Approximate values from a learned model for materials that may not exist (not first-principles results):

monoclinic MgZn2Te3 in Cc by ML-r2SCAN -> static dielectric constant 9.3
non-crystalline Hf0.57N0.43 (mass density 2.895 g cm⁻³) by ML-r²SCAN+rVV10 (remark: a learned potential made the glass) -> formation energy -1.22 eV/atom
monoclinic CaYAgS3 in C2/m, temperature: 300 by ML-r2SCAN -> mean lattice thermal conductivity with one isotope of each element at 300 K by the Boltzmann equation in r2SCAN 1.34 W/(m K)
interface of In0.5625Ga0.4375As0.8125Sb0.1875 with Ga0.1875In0.8125Sb grown on GaAs(001) by ML-HSE06 with spin–orbit coupling (remark: this method failed a lab check) -> hole barrier from the first layer into the second -0.87 eV
In4Hf3O12 in P-1 by ML-r2SCAN -> static dielectric constant 23.5
triclinic YTiCoCu2O7 in P-1 by ML-r2SCAN (remark: without LO-TO splitting) -> highest zone-center phonon 708 cm-1
tetragonal La27Ga2SnPd6 in P4/mmm by ML-r2SCAN -> shear modulus 16.6 GPa
Ti2Mg in I4/mmm by ML-PBEsol -> resistivity at 300 K 49 μΩ cm
orthorhombic In3TcB4 in Imm2 by ML-r2SCAN -> estimated band gap 0.00 eV
Zr2Ge3Si in Pmma, (001) surface by ML-r2SCAN -> work function 4.40 eV
rhodium monotelluride/Ga2AsSb(001) metal-semiconductor junction by ML-r2SCAN -> interface energy 0.30 J/m²
SrCu2(PO4)2 in P-1 by ML-r²SCAN+U -> formation energy -2.28 eV/atom
monoclinic Cs2La10Co2Br17 in C2/m by ML-HSE06 -> estimated band gap 0.45 eV
strontium oxide (100) deposited on cubic gallium nitride (100) by ML-r²SCAN+rVV10 with HSE06 band edges -> valence offset (film less substrate) -1.53 eV
film of calcium(001) on boron oxide (01−11) by ML-r²SCAN+rVV10 (remark: this method failed a lab check) -> work of separation 0.70 J/m²
gallium selenide (0001) (P6_3/mmc) contacted by β-Co(100) by ML-r²SCAN+rVV10 with HSE06 band edges (remark: this method failed a lab check) -> electron barrier 0.49 eV
interface of Ga0.6875Al0.3125Sb with aluminum phosphide grown on GaAs0.25Sb0.75(110) by ML-HSE06 with spin–orbit coupling (remark: this method failed a lab check) -> electron barrier from the first layer into the second -0.56 eV
monoclinic Li2AlCu4O8 in Pc by ML-r2SCAN (remark: without LO-TO splitting) -> highest zone-center phonon 729 cm-1
tetragonal Sc2Hf2ThN5(112) in I4/mmm by ML-r2SCAN -> work function 2.27 eV
rhombohedral PbScS2(10-14) in R-3m by an ML model of the study of adsorption in HSE06+D4 (starting from r²SCAN's structures) -> adsorption energy of O by HSE06+D4 0.44 eV
amorphous Si97Ta3 oxynitride with 20% N by an ML model of a learned potential -> density 2.62 g/cm³
amorphous SiO2/HfO2 with an oxide layer of 50% Al and 50% Li by ML-r2SCAN (remark: a learned potential made the glass; this method failed a lab check; the HfO2 is largely crystalline) -> threshold shift -0.511 V
orthorhombic Hf6Al6TcNi2Au4 in Amm2 by ML-r2SCAN -> shear modulus 81 GPa
tetragonal SrMoO4 in I4_1/amd by ML-r2SCAN -> static dielectric constant 6.9
tetragonal Mo5Si4(110) in I4/m by an ML model of the study of adsorption in HSE06+D4 (starting from r²SCAN's structures) -> adsorption energy of H by HSE06+D4 -0.53 eV
ZnCo4O8 in C2/m by ML-r²SCAN+U -> bulk modulus 120 GPa
tetragonal AlCr2Pd18W3 in P4/mmm by ML-r2SCAN -> plasma frequency 2.67 eV
tetragonal LiAgFeSnS4 in I-4 by ML-r2SCAN -> formation energy -0.67 eV/atom
interface of PbTi0.25Zr0.75O3 with potassium niobate grown on SrZrO3(001) by an ML model of a dielectric-dependent hybrid with spin–orbit coupling (remark: this method failed a lab check) -> hole barrier from the first layer into the second 0.52 eV
trigonal Ti5Ge6Mo5O16 in P3 by ML-r2SCAN -> estimated band gap 0.00 eV
trigonal Al6In9Ga5As20 in P-3m1, In interstitial (In_i) by ML-r²SCAN+rVV10 with HSE06 band edges (remark: further charges may be stable) -> transition level above valence band (+1/0) 0.81 eV
Mn15Fe6O25 in Immm by ML-r²SCAN+U -> formation energy -1.93 eV/atom